Estimates for ideal, clean interfaces

RuAl(110) on YTaO4(−111) (M′-fergusonite structure) by estimated r²SCAN+rVV10 (remark: this method failed a lab check: a work of adhesion's change between two substrates) => separation work 1.19 J/m2
CuCl(110) on a HgCdTe2(112) [zincblende (110)] substrate by estimated r²SCAN+rVV10 => ideal work of separation (W_sep) 0.28 J/m2
Rh(001) on Mo2C(101) (ζ-Fe2N structure) by estimated r²SCAN+rVV10 (remark: this method has passed no lab check, and failed one on pairs that react) => separation work 4.82 J/m2
YbHg(111) on a Fe(100) substrate by estimated r²SCAN+rVV10 => ideal work of separation (W_sep) 2.14 J/m2
cubic TaN(100) on an Y3TaO7(110) substrate by estimated r²SCAN+rVV10 (remark: this method failed a lab check: work of separation) => ideal work of separation (W_sep) 2.02 J/m2
Pbcn W2C(101) on P63/mmc Ti(10-10) by estimated r²SCAN+rVV10 => ideal work of separation (W_sep) 5.91 J/m2
SrSnO3(010) on a PdSe2(001) substrate by estimated r²SCAN+rVV10 => ideal work of separation (W_sep) 0.67 J/m2
CaZrO3(001) with a Mo(110) overlayer by estimated r²SCAN+rVV10 (remark: this method failed a lab check: a work of adhesion's change between two substrates) => separation work 2 J/m2